Estimated by a model fitted to DFT

Formula; Space group; System; Theory; Remark; Result
bixbyite In2O3; Ia-3; C_i interstitial beside Zr on the In site; ML-estimated HSE06; shallow levels aren't counted; location of ε(+5/+3) above the valence band edge 1.3 eV
β-Si3N4; -; Ca_Si-Re_Si complex; estimated HSE06; shallow levels aren't counted; energy of the +2/+1 transition above the valence band top 0.38 eV
4H-SiC; -; Ti at a site normally held by Si as a nearest neighbour of the O-on-Si substitution; ML-estimated HSE06; shallow levels aren't counted; transition level for +1/0 relative to the VBM 1.09 eV
tetragonal SrTiO3; -; single Fe atom replacing Ti with substitutional Fe on the Ti site as its nearest neighbour; estimated HSE06; shallow levels aren't counted; location of ε(-3/-4) above the valence band edge 3.33 eV
α-Al2O3; -; one Sn atom in place of a host Al atom directly beside substitutional Si on the Al site; surrogate HSE06; shallow levels aren't counted; +2/0 thermodynamic level (from VBM) 5.28 eV
germanium; -; nearest-neighbour pair of B at a site normally held by Ge and Mn substituting for Ge; estimated HSE06; shallow levels aren't counted; transition level above valence band (0/-1) 0.34 eV
monoclinic Ga2O3; -; Li_i defect immediately neighbouring an interstitial Ga atom; ML-HSE06; shallow levels aren't counted; +2/0 thermodynamic level (from VBM) 4.13 eV
cubic Sc2O3; Ia-3; vacancy on the O sublattice in the first coordination shell of one Cu atom in place of a host Sc atom; estimated HSE06; shallow levels aren't counted; position of the 0/-1 level above the VBM 4.29 eV
diamond; -; vacancy of C next to interstitial Mn; ML-predicted HSE06; shallow levels aren't counted; thermodynamic 0/-1 level above the valence band 3.52 eV
bulk hexagonal BN; -; complex of one Cr atom in an interstitial position and Al at a site normally held by B at nearest-neighbour separation; estimated HSE06; shallow levels aren't counted; +2/+1 level relative to the VBM 1.53 eV
α-quartz SiO2; P3221; C occupying one O site directly beside Li at a site normally held by Si; surrogate HSE06; shallow levels aren't counted; ε(+2/+1) referenced to the valence band edge 2.84 eV
monoclinic ZrO2; -; Li substituting for Zr next to the O interstitial; ML-HSE06; shallow levels aren't counted; ε(-3/-5) − E_V 3.14 eV
monoclinic HfO2; P21/c; V_O-Li_i pair; ML-estimated HSE06; shallow levels aren't counted; +3/+1 charge-state transition energy above the VBM 3.4 eV
zinc-blende GaAs; F-43m; nearest-neighbor pair of S at an As site and Mo substituting for Ga; ML-predicted HSE06; shallow levels aren't counted; +2/+1 thermodynamic level (from VBM) 0.34 eV
wurtzite GaN; -; Cu interstitial paired with the Mn_i defect at nearest-neighbour distance; ML-estimated HSE06; shallow levels aren't counted; transition level for +3/+2 relative to the VBM 1.01 eV
InGaZnO4; P2/m; 1NN complex of a single Ti atom replacing In with substitutional Na on the In site, an ordered alloy; ML-predicted HSE06; shallow levels aren't counted; E(0/-1) − E_VBM 0.63 eV
HfSiO4; I41/amd; Ti_Hf substitution paired with a K_i interstitial; ML-HSE06; shallow levels aren't counted; -1/-3 level relative to the VBM 7.07 eV
C-type Y2O3; -; P_O substitutional defect paired with Sc at a site normally held by Y at nearest-neighbour distance; ML-predicted HSE06; shallow levels aren't counted; location of ε(-1/-2) above the valence band edge 5.64 eV
diamond cubic Si; Fd-3m; nearest-neighbor pair of a sodium interstitial and substitutional selenium on the silicon sublattice; estimated HSE06; shallow levels aren't counted; location of ε(+1/0) above the valence band edge 1.06 eV
MgO; Fm-3m; one K atom in place of a host Mg atom and Cd on the Mg sublattice side by side; estimated HSE06; shallow levels aren't counted; location of ε(+1/0) above the valence band edge 0.52 eV
2H-WS2; -; N atom occupying a S site next to a Si atom occupying a W site; estimated HSE06; shallow levels aren't counted; transition level above valence band (-1/-2) 0.9 eV
hexagonal La2O3; -; nearest-neighbour configuration of Ni at an interstitial site and the Ge_La substitutional defect; ML-estimated HSE06; shallow levels aren't counted; transition level above valence band (+1/-1) 3.4 eV
bulk 2H-MoS2; -; Re at a site normally held by Mo and W on the Mo sublattice on neighbouring sites; ML-predicted HSE06; shallow levels aren't counted; position of the +1/0 level above the VBM 0.98 eV
rutile SnO2; -; nearest-neighbour pair of Zn substituting for Sn and the Na-on-Sn substitution; ML-HSE06; shallow levels aren't counted; -3/-4 level, VBM-referenced 2.33 eV